A fitted model's guesses for possibly hypothetical materials (not first-principles results).

When MgNi4In6 (space group I-42m, tetragonal) is calculated with ML-DFT-r2SCAN, the E_coh (SOC) is 3.2 eV atom⁻¹.

We ran ML-r2SCAN shifted to the HSE06 gap on AgPtO2 (space group C2/m, monoclinic) and found that its direct absorption edge (α = 10 μm⁻¹) is 2.3 eV.

We ran ML-DFT-HSE06 on BaCuInF7 (space group C2/c) and found that its predicted minimum vertical gap between the valence and conduction bands is 5.2 eV.

When Mg4AuIn2 (space group I4/mmm, tetragonal) is calculated with ML-DFT-r2SCAN, the ε2 at 1.5 eV excluding the intraband (Drude) term is 30.

When ScRh5Ti4 (space group P4/mmm, tetragonal) is calculated with ML-DFT-r2SCAN, the speed of sound (longitudinal) is 5.5 km/s.

We ran ML-r2SCAN+U on NiZr2O5 (space group P2_1/c, monoclinic) and found that its C13 is 132 GPa.

We ran ML-DFT-r2SCAN on CdNiSe2 (space group I-42d) and found that its k²_max (thickness-shear mode) is 1 %.

When InZr4Bi (space group F-43m) is calculated with ML-DFT-r2SCAN, the interband ε2 averaged over 800–2500 nm is 40.

When SrTaF7 (space group P2_1/c, monoclinic) is calculated with ML-r2SCAN with spin–orbit coupling, the conduction-band spin-splitting constant α is 0.000 eV Å.

We ran ML-DFT-r2SCAN on Mn6SbP3S2 (space group C2/c, monoclinic) and found that its electronic density of states at the Fermi level N(EF) is 0.35 per eV per atom.

When A15 Nb3Ir is calculated with ML-DFT-r2SCAN, the electronic density of states at the Fermi level N(EF) is 0.50 per eV per atom.

We ran ML-r2SCAN+rVV10 shifted to the HSE06 gap on LiGeAsCl6 (space group P312) and found that its Abbe number (νd) is 14.

When Y6NiCo5 (space group Cmmm, orthorhombic) is calculated with ML-DFT-r2SCAN, the absorption cross section per unit volume of a small sphere in water from 700 to 1350 nm is 6.4 μm²/μm³.

When Zn4Nb (space group I4/m, tetragonal) is calculated with ML-DFT-r2SCAN, the absorption cross section per unit volume of a small sphere in water from 700 to 1350 nm is 5.1 μm²/μm³.

We ran ML-DFT-r2SCAN on TaBiO4 (space group Pna2_1, orthorhombic) and found that its electron effective mass along [001] is 1.2 mₑ.

We ran ML-r2SCAN+rVV10 on CsRb2TlAt4 (space group Pa-3, cubic) and found that its density of states effective mass of holes is 2.3 mₑ.